Formula & Functional & Remark & Electron barrier from the first layer into the second [eV] \\
\hline
interface of MgSe with InP (substrate: InP(001)) & ML-HSE06+SOC & this method failed a lab check & -0.79 \\